Estimates, from a fitted model

# ML-estimated lattice parameter a [Å]; ML-estimated room-temperature thermal conductivity [W/(m K)]
BaSn2.81In0.19 intermetallic (P63/mmc), 8.78 5.8
Ce23Al7Sn4 intermetallic (P63mc), 8.16 1.21
La1.8Yb0.2P1.67Cd (P4/mbm), 9.30 1.12
barium sodium arsenide (BaNaAs) (P-62m), 8.29 1.33
ZnP2S4 (Fd-3m), 10.91 2.00
Gd1.69Y0.31O3 (Ia-3), 10.88 5.5
Mn3PdTi4 (P4/mmm), 3.093 16.8
xenotime-type ErAsO4, 7.02 9.3